compound; symmetry; functional; r2SCAN band gap without spin-orbit coupling [eV]
K2BeGeSe4; I-42m; ML-r2SCAN meta-GGA; 1.96